# Approximate values from a learned model (not calculations)

Calculations on Cu on S's site in Y2Cu2O2TeS in P4mm with ML-HSE06 hybrid DFT (remark: further charges may be stable) yield a (+1/0) donor level above the valence band of 0.75 eV.
Calculations on lanthanum replacing barium in Ba2ZrTiO6 in Fm-3m with ML-HSE06 hybrid DFT (remark: further charges may be stable) yield a (+1/0) donor level above the valence band of 3.73 eV.